Machine-learning estimates for materials that may not exist

ML-r2SCAN meta-GGA run on Dy2InGe2 (P4/mbm) finished: resistivity ρ at 300 K = 46 uOhm cm
ML-r2SCAN+rVV10 run on bilayer Pb3P2Te6 (remark: this method failed a lab check) finished: W_sep = 0.32 J/m^2
ML-r2SCAN+rVV10 run on film of orthorhombic CaCl₂(110) on tetragonal MnPt(001) (remark: this method failed a lab check) finished: ideal work of separation = 0.8 J/m^2
ML-r2SCAN+rVV10 run on K₇Tm₇Hf₈ZrSe₃₂ (C2/m, no. 12) finished: compression modulus = 29 GPa
an ML model of an optimally tuned hybrid with spin-orbit coupling run on Ba3HfSe5 (P4/ncc) finished: estimated Eg = 2.9 eV
ML-r2SCAN+rVV10 run on Nb₂VSe₄Te₂ (R3m, no. 160) finished: shear modulus = 23 GPa
ML-r2SCAN on a learned potential's paths run on Ca₂ZrTiO₆ (Fm-3m, no. 225), Ca vacancy (V(Ca)) diffusion, ion charge: 2, path: the easiest finished: migration barrier = 2.5 eV
ML-r2SCAN with HSE06 band edges run on Mo₃S₄/O-terminated diamond(001) Schottky contact (remark: this method failed a lab check) finished: n-type barrier height = 2.8 eV
ML-r2SCAN+U and HSE06 run on Li4Co5Ge3O16 (P2) finished: ion-clamped dielectric constant = 4.7
ML-r2SCAN meta-GGA run on Na₇Lu₇NF₃₁ (Iba2, no. 45) finished: electron band mass = 22 m_0
ML-r2SCAN+U run on Sr₂Ga(SiO₄)₃ (C2/c, no. 15) finished: electron band mass = 16 m_0
ML-r2SCAN+rVV10 run on NbO₂F₇ (C2/c, no. 15) finished: electron band mass = 9 m_0
an ML model of a learned potential run on amorphous Si59Al41 oxynitride with 21% N finished: mass density = 2.6 g/cm3
an ML model of a dielectric-dependent hybrid + spin-orbit coupling run on β-Al₁.₂₅In₀.₂₅Ga₀.₅O₃/β-AlIn₀.₂₅Ga₀.₇₅O₃ heterojunction, strained to β-Ga₂O₃ (010) (remark: this method failed a lab check) finished: VBM of β-Al₁.₂₅In₀.₂₅Ga₀.₅O₃ relative to β-AlIn₀.₂₅Ga₀.₇₅O₃ = -0.1 eV
an ML model of a dielectric-dependent hybrid + spin-orbit coupling run on Ca0.5Pb0.5SnO3/SrHfO3 on AgNbO3(001) (remark: this method failed a lab check) finished: CBM of SrHfO₃ relative to Ca₀.₅Pb₀.₅SnO₃ = 1.6 eV
ML-r2SCAN meta-GGA run on KLiSi₂O₅ (P2₁, no. 4) finished: hole effective mass = 14 m_0